Output of a DFT surrogate for possibly hypothetical materials

[ML-r2SCAN with HSE06's shift] TiSiHfOx glass (Ti:Si:Hf = 47:40:13) (remark: a learned potential made the glass; this method failed a lab check): predicted Tauc gap = 4.40 eV